* amorphous Hf28.7La6.7Y1.9O47.7N15.1: ML-r²SCAN+rVV10 (remark: a learned potential made the glass) Young's modulus 133 GPa
* Y3LaO (space group Cmcm): ML-r2SCAN formation energy -1.2 eV per atom
* Nb-W compound Nb3W5 (space group Cmmm), (001) facet: ML-RPBE adsorption energy of O by RPBE -1.8 eV
* bilayer VTe2: ML-r²SCAN+rVV10 (remark: this method failed a lab check) work of separation 0.36 J/m²
* Gd2S3 (space group P42): ML-DD-r²SCANH with spin-orbit coupling predicted band gap 2.2 eV
* rhombohedral Bi2Te3(0001)/rhombohedral Al2O3(01-12) interface: ML-r²SCAN+rVV10 with HSE06 band edges valence offset (film less substrate) 2.6 eV
* Sb (space group R-3m), dilute W solute: ML-r²SCAN+rVV10 heat of solution from its element 3.2 eV
* amorphous Ca-Al-O (cation ratio Ca:Al = 75:25): ML-r²SCAN+rVV10 (remark: a learned potential made the glass) Young's modulus 79 GPa
* zirconium silicide (Zr3Si) (space group Cmmm): ML-r2SCAN bulk modulus 111 GPa
* C14H14BrNO5 (space group P21): ML-r²SCAN+rVV10 formation energy -0.3 eV per atom
* amorphous (Ti0.55Si0.45)O2: ML-HSE06 (remark: a learned potential made the glass) predicted gap with tail states 4.3 eV
* Mg-Fe-Ir-Ga compound MgFeIr4Ga2 (space group P4/mmm): ML-r2SCAN plasma frequency 4.5 eV
* NaAgSiF6 (space group P-31c), (10-10) surface, from the bulk band edges: ML-r2SCAN ionization potential 6.1 eV
* F-terminated diamond(100)/Hf4CuSi4 interface: ML-r²SCAN with HSE06 band edges (remark: this method failed a lab check) electron barrier 0.6 eV
* Li4PF10 (space group I4/m): ML-HSE06 predicted band gap 2.2 eV
* cubic Ba2MgWO6(110)/monoclinic ZrSe3(001) interface: ML-r²SCAN+rVV10 with HSE06 band edges valence offset (film less substrate) -1.2 eV
* Na12H8N2O4Mg (space group Fdd2): ML-r²SCAN+rVV10 bulk modulus 30 GPa
* Ba4Nb2O9 (space group P63/mmc): ML-r2SCAN mean electron effective mass 1.9 electron masses
* Li5AsS4Br2 (space group Amm2): ML-r2SCAN predicted band gap 2.3 eV
* Ca-Pd-Mo compound CaPd2Mo3 (space group I4/mmm): ML-r2SCAN resistivity at 300 K 35 μΩ cm
* KScTi2Ge2O10 (space group P1), (2-10) facet: ML-r2SCAN ionization potential 6.6 eV
* Li5Cu3Ti3SiO12 (space group P-1): ML-r²SCANh electronic permittivity 4.5
* amorphous Ga68In24W8 oxide: ML-r²SCAN+rVV10 (remark: a learned potential made the glass) density 5.9 g/cm³
* Co2(TeO4)3 (space group R-3c): ML-r²SCAN+U mean electron effective mass 6 electron masses
* Fe-Ni-Ir compound Fe4Ni2Ir15 (space group Fm-3m): ML-r2SCAN bulk modulus 304 GPa
* TiGeO4 (space group P-421m), Ti vacancy (V_Ti) diffusion, ion charge: 3, path: the easiest: ML-HSE06 on a learned potential's paths migration barrier 2.3 eV
* BaSi2O5 (space group C2/c), K on Ba's site: ML-HSE06 (remark: further charges may be stable) transition level above valence band (0/-1) 0.8 eV
* CuAsO3 (space group P21/c), (21-1) facet: ML-r²SCAN+U+rVV10 surface energy 0.4 J/m²
* amorphous Co69P16Ti15 oxide: ML-r²SCAN+rVV10 (remark: a learned potential made the glass) formation energy -2.2 eV/atom
* CsCl-type VTc(110)/orthorhombic CsCuO(110) interface: ML-r²SCAN+rVV10 with HSE06 band edges (remark: this method failed a lab check) electron barrier 1.5 eV
* yttrium platinum aluminum silicide (Y2Pt3Al4Si2) (space group P41): ML-r2SCAN predicted band gap 0.0 eV
* barium manganese selenide (BaMnSe2) (space group Pnma): ML-r²SCAN+rVV10 formation energy -1.7 eV per atom